Surrogate-model predictions

With ML-predicted HSE06, we obtain for a complex of a Cd_Mg substitution and interstitial carbon in rock-salt MgO a binding energy (attraction positive) for Cd_Mg(0) + C_i(-1) → Cd_Mg–C_i(-1) of 0.46 eV.

With estimated r2SCAN, we obtain for vacancy-mediated Cl_N (V_N partner) with charge +3 in orthorhombic Si2N2O a kinetic barrier to long-range diffusion of 4.38 eV.

With estimated HSE06, we obtain for the La_C-S_C pair in diamond a binding energy (positive if they attract) (between neutral defects) of 3.64 eV.

With surrogate HSE06, we obtain for C on La's site next to a vacancy of O in hexagonal La2O3 (P-3m1) a binding energy for C_La(+1) + v_O(+2) → C_La–v_O(+3) of 0.64 eV.

With ML-HSE06, we obtain for the Al vacancy in the first coordination shell of C at a site normally held by Al in theta-Al2O3 a charge-conserving binding energy for C_Al(+1) + v_Al(-2) → C_Al–v_Al(-1) of 1.89 eV.

Calculations on a nearest-neighbor pair of an extra, interstitial oxygen atom and tellurium substituting for oxygen in rutile TiO2 (P42/mnm) with ML-estimated HSE06 yield a binding energy, neutral complex from neutral partners of 0.39 eV.

Calculations on substitutional phosphorus on the silicon sublattice paired with a cobalt interstitial in 4H-SiC with estimated HSE06 yield a charge-conserving binding energy for P_Si(+1) + Co_i(-1) → P_Si–Co_i(0) of 0.84 eV.

With ML-r2SCAN, we obtain for vacancy-assisted N on As sites (with V_As) carrying total charge -2 in AlAs (zinc-blende) a long-range migration barrier of 2.63 eV.

Calculations on C occupying one N site and an extra F atom between lattice sites side by side in wurtzite GaN (P63mc) with ML-HSE06 yield a binding energy (positive if they attract) (Fermi level at the conduction band's bottom) of -0.46 eV.

Calculations on the In_Zr substitutional defect as a nearest neighbour of W at a site normally held by Zr in monoclinic ZrO2 (P21/c) with ML-HSE06 yield a pair binding energy (In_Zr(0) + W_Zr(+2) → In_Zr–W_Zr(+2)) of 0.25 eV.

Calculations on interstitial Au atoms in the 0 charge state in Si3N4 (β-phase) with ML-predicted HSE06 yield a migration barrier of 0.25 eV.

With surrogate HSE06, we obtain for a single Na interstitial adjacent to one Sn atom in place of a host Ga atom in monoclinic Ga2O3 an energy gain upon Sn_Ga(+1) + Na_i(+1) → Sn_Ga–Na_i(+2) of -0.38 eV.

With ML-predicted HSE06, we obtain for Na on Si's site next to S on O's site in α-quartz SiO2 (remark: shallow levels aren't counted) a -1/-3 ionization level above the VBM of 5.16 eV.

With surrogate r2SCAN, we obtain for mobile interstitial Fe, q = +1 in HfSiO4 (zircon-type) a rate-limiting migration barrier of 0.5 eV.

Calculations on a complex of a single Zn vacancy and the Sr-on-Zn substitution at nearest-neighbour separation in wurtzite ZnO (P63mc) with ML-HSE06 yield a binding energy in the neutral charge state of 0.86 eV.

With ML-HSE06, we obtain for the Si_O-O_i complex in monoclinic HfO2 a complex binding energy, Si_O(-2) + O_i(-2) → Si_O–O_i(-4) of -0.13 eV.

With surrogate HSE06, we obtain for interstitial Ni directly beside Ag on the Si sublattice in silicon a neutral binding energy of 0.8 eV.

With ML-predicted HSE06, we obtain for an extra Ni atom between lattice sites with a single Sc atom replacing Al as its nearest neighbour in rhombohedral LaAlO3 (remark: shallow levels aren't counted) a transition level for +2/+1 relative to the VBM of 2.24 eV.

With ML-predicted HSE, we obtain for vanadium hopping between interstitial positions in zircon-type ZrSiO4 (charge state +3) a migration barrier of 0.58 eV.

With ML-predicted HSE06, we obtain for a nearest-neighbor pair of a molybdenum atom occupying a cadmium site and fluorine replacing a tellurium atom in cubic CdTe an energy gain upon F_Te(-1) + Mo_Cd(0) → F_Te–Mo_Cd(-1) of 0.49 eV.

Calculations on Te on Ge's site next to interstitial O in diamond-cubic Ge with ML-predicted HSE06 yield a binding energy at E_F = the conduction band's bottom of 0.11 eV.

With surrogate HSE06, we obtain for a nearest-neighbor pair of La at a W site and a Cl atom occupying a S site in tungstenite (WS2) (P63/mmc) (remark: shallow levels aren't counted) a ε(0/-1) above the valence band maximum of 0.53 eV.

Calculations on N occupying one Te site adjacent to the C interstitial in ZnTe (F-43m) with estimated HSE06 yield a Fermi-level-dependent binding energy at mid-gap of 1.21 eV.

Calculations on migration of interstitial Hf in AlN (P63mc) (wurtzite, charge +2) with ML-estimated HSE06 yield a migration barrier of 2.01 eV.